{"formula": "monolayer MoSe2 on ZrSiSe", "xc": "ML-r²SCAN+rVV10 with HSE06 band edges", "remark": "this method failed a lab check", "barrier height Φ_Bn [eV]": 1.19}
{"formula": "Ru3Fe on top of a-ZrO2", "xc": "ML-r2SCAN", "remark": "a learned potential made the glass", "work of separation W_sep without relaxation [J/m²]": 2.10}
{"formula": "Al2Ga2Yb", "sg": "I4/mmm, #139", "xc": "ML-r²SCAN+rVV10", "predicted band gap [eV]": 0.00}
{"formula": "As48Se52 glass (at.%)", "xc": "ML-r²SCAN+D3", "remark": "a learned potential made the glass", "ΔE_form [eV per atom]": 0.00}
{"formula": "MgGeN2", "sg": "R-3m", "case": "interstitial Li, in the growth that favours it most", "xc": "ML-r²SCAN with HSE06 band edges", "remark": "further charges may be stable", "ΔH_f (E_F = E_VBM + E_g/2) [eV]": 2.75}
{"formula": "O7Ta2Ti", "sg": "Imma, #74", "xc": "ML-r2SCAN", "hole effective mass [mₑ]": 2.35}
{"formula": "IrSbTe4", "sg": "P6_3/mmc, #194", "xc": "ML-r²SCAN+rVV10", "ΔH_f [eV per atom]": -0.15}
{"formula": "Pd3Sb", "sg": "P-3, #147", "xc": "ML-r2SCAN", "modulus of rigidity [GPa]": 30.9}
{"formula": "TeZn", "sg": "Pnma, #62", "case": "Te–Zn antisite pair, charge: 0", "xc": "ML-r²SCAN+rVV10", "total energy change on exchanging the positions of two nearby atoms [eV]": 4.06}
{"formula": "Ba3Ra2Ta4S5O10", "sg": "P-1", "xc": "ML-HSE06", "predicted band gap [eV]": 2.69}
{"formula": "Cu2CdSiTe3S", "sg": "Cm", "xc": "ML-r²SCAN and r²SCAN+rVV10", "static dielectric constant": 12.0}
{"formula": "Ge2LiZn", "sg": "Fm-3m, #225", "xc": "ML-r2SCAN", "predicted band gap [eV]": 0.00}
{"formula": "AgF3Mg", "sg": "C2/c, #15", "xc": "ML-r2SCAN", "remark": "without LO-TO splitting", "highest Γ-point phonon frequency [cm⁻¹]": 516}
{"formula": "CuPd14V", "sg": "P4/mmm, #123", "xc": "ML-r2SCAN", "plasma energy ħω_p [eV]": 4.28}
{"formula": "Be3(AsO4)2", "sg": "P-1", "case": "(100) surface, from the bulk band edges", "xc": "ML-HSE06", "ionization energy [eV]": 9.61}
{"formula": "ML SnS in contact with Rh(111)", "xc": "ML-r²SCAN+rVV10", "ideal work of separation (unrelaxed) [J/m²]": 2.05}